Estimated by a model fitted to DFT

Q: What does estimated r2SCAN+rVV10 give for SiC (110) [F-43m] with a pyrite-type PdAs$_{2}$ (100) overlayer (remark: this method failed a lab check: work of separation)?
A: The interface separation energy is 2.3 J m-2.

Q: What does estimated r2SCAN+rVV10 give for bcc Ra (110) with a η′-Cu$_{6}$Sn$_{5}$ (110) overlayer?
A: The interface separation energy is 1.5 J m-2.